# A fitted model's guesses for possibly hypothetical materials (not calculations)

Crystal; Space group; System; Functional; Remark; Result
BiPb2O7; I212121; (110) surface; ML-r2SCAN; -; DFT-r2SCAN adsorption energy of atomic oxygen 2.73 eV
Mn₃NbSi; P2₁3; -; ML-r2SCAN; -; elastic shear modulus 93 GPa
PbHfO₃/SrZrO₃ heterojunction (substrate: Ba₀.₅Pb₀.₅TiO₃(001)); -; -; an ML model of a dielectric-dependent hybrid with spin–orbit coupling; this method failed a lab check; E_c(SrZrO₃) - E_c(PbHfO₃) 1.53 eV
platinum in aluminum at 900 K; -; -; ML-r2SCAN; -; grain boundary segregation free energy -0.55 eV